Predictions of a model fitted to DFT for real and hypothetical materials

Si8Te4SeS3 in P21212 by ML-r2SCAN+rVV10 and r2SCAN → largest longitudinal e 0.11 C/m²
MgCdZn2S4 in I-42m by ML-r²SCAN → largest longitudinal e 0.27 C/m²